Machine-learning estimates, not calculations

At the estimated r2SCAN+rVV10 level, rhombohedral TlSbTe$_2$(0001)/rhombohedral NaYS$_2$(0001) shows a work of separation per unit area of 0.55 J/m^2. At the estimated r2SCAN+rVV10 level, Pb(111) on SnO2-ended BaSnO3(001) (cubic perovskite structure) (remark: this method failed a lab check: a work of adhesion's change between two substrates) shows an interface separation energy of 0.95 J/m^2. At the estimated r2SCAN+rVV10 level, M'-type GdTaO$_4$(11-1)/tetragonal LiOH(001) shows a work of separation per unit area of 0.78 J/m^2. According to estimated r2SCAN+rVV10, TiSi$_2$(111) [Fddd]/cubic ZrN(100) has a work of separation per unit area of 1.73 J/m^2. According to estimated r2SCAN+rVV10, I4/mcm Nb5Si3(101) on P63/mmc Ti(0001) has a work of separation per unit area of 4.52 J/m^2. According to estimated r2SCAN+rVV10, CrSi2-type NbGe$_2$(10-10)/body-centered tetragonal Pa(101) has a work of separation per unit area of 3.53 J/m^2. At the estimated r2SCAN+rVV10 level, anti-ThCr2Si2-type La$_2$BiO$_2$(101)/full-Heusler Co$_2$FeAl(110) shows a work of separation per unit area of 1.79 J/m^2. At the estimated r2SCAN+rVV10 level, cubic TmMg(100)/cubic MgPd(111) shows a work of separation per unit area of 3.15 J/m^2. At the estimated r2SCAN+rVV10 level, body-centered cubic W(110)/orthorhombic KO(010) (remark: this method failed a lab check: work of separation) shows a work of separation per unit area of 0.51 J/m^2. At the estimated r2SCAN+rVV10 level, anti-ThCr2Si2-type Gd$_2$BiO$_2$(001)/FeSi-type PdGa(100) shows a work of separation per unit area of 2.28 J/m^2. According to estimated r2SCAN+rVV10, tetragonal Pd$_4$Se(110)/monoclinic Cu$_2$SiSe$_3$(010) (remark: this method failed a lab check: work of separation) has a work of separation per unit area of 1.99 J/m^2. According to estimated r2SCAN+rVV10, scheelite-type CaZnF$_4$(001)/TiO$_2$(112) [I4$_1$/amd] has a work of separation per unit area of 1.59 J/m^2. According to estimated r2SCAN+rVV10, the MoSi$_2$(001)–Zn(0001) interface (remark: this method has passed no lab check, and failed one on pairs that react) has an interface separation energy of 1.86 J/m^2. According to estimated r2SCAN+rVV10, R-3c Zr3O(10-11) on P-3m1 Co2AlSi2(01-11) has a work of separation per unit area of 3.22 J/m^2. At the estimated r2SCAN+rVV10 level, tetragonal ZnSnAs$_2$(110)/cubic Ge(100) shows a work of separation per unit area of 1.23 J/m^2. At the estimated r2SCAN+rVV10 level, rhombohedral Sb(0001)/cubic Si(110) (remark: this method failed a lab check: work of separation) shows a work of separation per unit area of 0.91 J/m^2.